Q: What does ML-r²SCAN give for ZrIr2 in contact with CdZnTe2(001)?
A: The interface energy is 0.9 J/m².

Q: What does ML-r²SCAN give for Rh2CoSn [Fm-3m]?
A: The enthalpy of formation is -0.2 eV per atom.

Task: estimate the ML-r²SCAN result for crystalline IrTiN2/amorphous HfO2 (remark: a learned potential made the glass; this method failed a lab check).
Answer: WF_eff 4.1 eV

Task: estimate the ML-r2SCAN+U result for the (10-3) surface of VHP2O7 [P21] (from the bulk band edges).
Answer: ionisation energy 7.4 eV

Task: estimate the ML-r²SCAN result for a neutral N vacancy in CdTiN2 [Pmc21] (N-rich).
Answer: E_f 2.2 eV

Task: estimate the ML-HSE result for Ir2 Mn3 O9 [R3c].
Answer: predicted band gap 0.0 eV

Q: What does ML-r2SCAN+rVV10 with HSE06 band edges give for terbium incorporated on the gold sublattice in Ge3Bi2Te12Au40S18 [Pna2_1] (remark: further charges may be stable; 4f levels left out)?
A: The charge-state transition level (+1/0) referenced to the VBM is 0.9 eV.

Q: What does ML-r2SCAN with HSE06 band edges give for the point defect Ba(i) in Ba1 Ge1 O8 Ta2 [C2/m] (in the growth that favours it most) (remark: further charges may be stable)?
A: The E_form (E_F at midgap) is 1.5 eV.

Task: estimate the ML-HSE result for Mg1 O5 Sn2 [Cc].
Answer: high-frequency dielectric constant 3.6

Task: estimate the ML-r2SCAN with HSE06 band edges result for As on Si's site in SrCaSi [Pnma] (remark: further charges may be stable).
Answer: charge-state transition level (+1/0) referenced to the VBM 0.9 eV

Q: What does ML-r²SCAN give for Ba3 Hf1 O5 S3 Tb2 [P-1]?
A: The enthalpy of formation is -3.1 eV per atom.

Task: estimate the ML-r²SCAN result for a-Ta0.37Si0.31Sc0.28Ti0.04O1.644N0.268 (remark: a learned potential made the glass).
Answer: energy of formation -2.8 eV per atom

Task: estimate the ML-r2SCAN+rVV10 result for amorphous 85.6BaO-11.1Al2O3-3.3ZrO2 (mol%) (remark: a learned potential made the glass).
Answer: mass density (ρ) 5.2 g/cc

Q: What does ML-r²SCAN give for Ga6 I6 Pb1 Te16 Th1 [P-3m1]?
A: The mean κ_lat at 300 K with no phonon–isotope scattering (r2SCAN phonon BTE) is 0.5 W/(m K).

Task: estimate the ML-r2SCAN with HSE06 band edges result for MgGa2 on InGaP2(001) (remark: this method failed a lab check).
Answer: electron injection barrier 0.7 eV

Task: estimate the ML-r²SCAN result for C3 Mn1 Y3 [Cmcm].
Answer: bulk elastic modulus 118 GPa

Task: estimate the ML-HSE06 + spin-orbit coupling result for the SiGe (50% Ge)/ZnS heterojunction, strained to GaAs (110) (remark: this method failed a lab check).
Answer: conduction band lineup (second layer measured from the first layer) 0.0 eV

Task: estimate the ML-r2SCAN+rVV10 result for the ML ZrS2/NiSi2(110) interface.
Answer: energy per unit area to separate the interface into unrelaxed slabs 0.4 J/m²

Task: estimate the ML-HSEsol result for Al1 In3 Li1 Sb3 Sn1 [Cm].
Answer: enthalpy of formation -0.2 eV per atom

Q: What does ML-r²SCAN give for Hf6 Pt5 [Ibam] (remark: without LO-TO splitting)?
A: The highest phonon wavenumber at q = 0 (without LO–TO splitting) is 203 1/cm.

Q: What does ML-HSE give for Cl1 Fe10 H1 Na6 O19 [P2_1/c]?
A: The high-frequency dielectric constant is 4.4.

Task: estimate the ML-r²SCAN result for Al2 Co3 Ir1 Mn1 Si1 [R-3m].
Answer: bulk elastic modulus 212 GPa

Q: What does ML-r2SCAN+D3 give for a-Ge14Sb17Se56Te13 (remark: a learned potential made the glass)?
A: The energy of formation is -0.1 eV per atom.

Q: What does ML-r2SCAN+rVV10 with HSE06 band edges give for Pm-3m Mg3NF3(100) on P63/mmc Mg3BN3(10-10)?
A: The valence band lineup (film measured from the substrate) is -1.2 eV.

Q: What does ML-r²SCAN give for a Mn3 Te4(11-20) slab [P6_3/m]?
A: The work function φ is 5.1 eV.

Q: What does ML-r2SCAN+rVV10 give for Fe(110) on HfGeO4(001) (scheelite structure) (remark: this method failed a lab check)?
A: The work of separation W_sep is 1.8 J/m².

Task: estimate the ML-r²SCAN result for amorphous SiO2/HfO2 with an oxide layer of 75% Eu and 25% La (remark: a learned potential made the glass; this method failed a lab check; the HfO2 is largely crystalline).
Answer: Vth change -0.46 V

Task: estimate the ML-r2SCAN+rVV10 with HSE06 band edges result for a cubic KMgF3(110)/orthorhombic MgTe2O5(001) junction.
Answer: valence band lineup (film measured from the substrate) -4.9 eV

Q: What does ML-r2SCAN+rVV10 give for B1 Eu3 Te7 Y5 [Amm2] (remark: without LO-TO splitting)?
A: The highest phonon wavenumber at q = 0 (without LO–TO splitting) is 371 1/cm.

Q: What does ML-HSE give for Cu on Bi's site in BiCuSe2 [Pnma] (remark: further charges may be stable)?
A: The charge-state transition level (+1/0) referenced to the VBM is 0.0 eV.

Q: What does an ML model of a dielectric-dependent hybrid + spin-orbit coupling give for the β-AlGaO3/β-Al0.75In0.5Ga0.75O3 heterojunction, strained to β-Al0.5Ga1.5O3 (001) (remark: this method failed a lab check)?
A: The conduction band lineup (second layer measured from the first layer) is -0.9 eV.

Task: estimate the ML-r²SCAN result for Be3 Ca2 O20 Sr15 [P2_1/c] (remark: without LO-TO splitting).
Answer: highest phonon wavenumber at q = 0 (without LO–TO splitting) 871 1/cm